Q: What does ML-r2SCANh give for monoclinic Sn<sub>7</sub>Sr<sub>8</sub>GeO<sub>24</sub> (Pc, monoclinic)?
A: The optical dielectric constant is 3.8.

Task: estimate the ML-DD-r2SCANH with spin-orbit coupling result for orthorhombic NaAgSe (sodium silver selenide) (Pnma, orthorhombic).
Answer: predicted band-gap energy 1.6 eV

Task: estimate the ML-r2SCAN, quasi-harmonic to first order result for monoclinic Ir<sub>3</sub>Co<sub>6</sub>FeCrSc<sub>5</sub> (C2, monoclinic).
Answer: average linear CTE at 300 K (r2SCAN) 9 ppm/K

Task: estimate the ML-r2SCAN+rVV10 result for a-P<sub>86</sub>Sr<sub>14</sub> (remark: a learned potential made the glass).
Answer: mass density ρ<sub>m</sub> 3.5 g/cm³

Task: estimate the ML-r2SCAN+U result for a (10-10) slab of trigonal Sn<sub>2</sub>ZrO<sub>6</sub> (tin zirconium oxide) (P-31m, trigonal) (from the bulk band edges).
Answer: ionization potential 7.4 eV

Task: estimate the ML-r²SCAN result for orthorhombic Ag<sub>3</sub>Os<sub>2</sub>P<sub>2</sub> (silver osmium phosphide) (Cmcm, orthorhombic).
Answer: ΔE<sub>f</sub> -0.1 eV per atom

Task: estimate the ML-r2SCAN with HSE06 band edges result for K-site Mg in trigonal KYZr<sub>2</sub>Te<sub>6</sub> (potassium yttrium zirconium telluride) (P-31m, trigonal) (in the growth regime where the defect forms most readily) (remark: further charges may be stable).
Answer: energy of defect formation with the Fermi level at the gap centre 0.4 eV

Task: estimate the ML-r²SCAN result for the (110) surface of Sc3InB (Pm-3m).
Answer: surface energy 1.5 J/m2

Task: estimate the ML-r²SCAN result for monoclinic YMoN<sub>3</sub> (yttrium molybdenum nitride) (C2/c, monoclinic).
Answer: static ε<sub>r</sub> 17

Task: estimate the ML-r²SCAN result for the (101) surface of MoInSiO4 (Pnma).
Answer: ionization potential 4.5 eV

Task: estimate the ML-r2SCAN+rVV10 with HSE06 band edges result for Li<sub>3</sub>PO<sub>4</sub>(110) covered by Tl(0001).
Answer: n-type barrier height 4.4 eV

Q: What does ML-r2SCAN+U give for a (01-12) slab of rhombohedral NiSiB<sub>2</sub>O<sub>6</sub> (R-3, rhombohedral)?
A: The ionization potential is 8.1 eV.